Output of a DFT surrogate (not first-principles results)

With ML-DFT (r2SCAN), we obtain for triclinic NaLuP₂S₆ in P-1 a κL (avg., isotopically pure, 300 K, r2SCAN-BTE) of 0.77 W m⁻¹ K⁻¹. Calculations on orthorhombic PbO (plumbous oxide) in Pnma with ML-r2SCAN+rVV10 yield a κL (avg., isotopically pure, 300 K, r2SCAN-BTE) of 3.9 W m⁻¹ K⁻¹.